ML-r2SCAN with HSE06 band edges gives a N substitutional on O in B3 ZnO (under the most favorable growth conditions for the defect) (remark: further charges may be stable) a defect formation energy at mid-gap of 2.37 eV.

ML-r2SCAN with HSE06 band edges predicts that a Rh substitutional on Ge in Ge(TeO3)2 (space group Pa-3) (under the most favorable growth conditions for the defect) (remark: further charges may be stable) has a defect formation energy at mid-gap of 0.37 eV.

ML-r2SCAN with HSE06 band edges predicts that a Si substitutional on Ga in Sr2InGaO5 (space group Imma) (under the most favorable growth conditions for the defect) (remark: further charges may be stable) has a defect formation energy at mid-gap of -0.08 eV.

ML-r2SCAN+rVV10 with HSE06 band edges predicts that Se vacancy in La2CuGaSe5 (space group Cmc21) (in the growth that favours it most) (remark: further charges may be stable) has a defect formation energy at mid-gap of 1.47 eV.

ML-r2SCAN with HSE06 band edges predicts that a C substitutional on O in Li2PdO2 (space group Immm) (under the most favorable growth conditions for the defect) (remark: further charges may be stable) has a defect formation energy at mid-gap of 6.04 eV.

ML-r2SCAN with HSE06 band edges gives a Br substitutional on F in PbF2 (space group P-62m) (under the most favorable growth conditions for the defect) (remark: further charges may be stable) a defect formation energy at mid-gap of 1.30 eV.

ML-r2SCAN+rVV10 with HSE06 band edges predicts that a Sn substitutional on Sb in CdGa4Sb4Se (space group R3m) (under the most favorable growth conditions for the defect) (remark: further charges may be stable) has a defect formation energy at mid-gap of 0.19 eV.

an ML model of the study of a defect (r2SCAN, against HSE06's band edges) gives interstitial H in Ta6Ga3N13 (space group C2/m) (remark: further charges may be stable) a formation energy of the defect with the Fermi level at mid-gap, under growth conditions that favour it of -0.10 eV.

ML-r2SCAN with HSE06 band edges predicts that a Cl substitutional on O in Ba2P2TeO9 (space group P-1) (under the most favorable growth conditions for the defect) (remark: further charges may be stable) has a defect formation energy at mid-gap of 1.87 eV.

an ML model of the study of a defect (r2SCAN, against HSE06's band edges) predicts that I on Te's site in CdTe (space group F-43m) (remark: further charges may be stable) has a formation energy of the defect with the Fermi level at mid-gap, under growth conditions that favour it of 0.05 eV.

ML-r2SCAN with HSE06 band edges gives the O vacancy in In2Si2O7 (space group C2/c) (under the most favorable growth conditions for the defect) (remark: further charges may be stable) a defect formation energy at mid-gap of 0.37 eV.

ML-r2SCAN with HSE06 band edges gives interstitial H in SrMoO4 (space group I4_1/a) (under the most favorable growth conditions for the defect) (remark: further charges may be stable) a defect formation energy at mid-gap of 0.68 eV.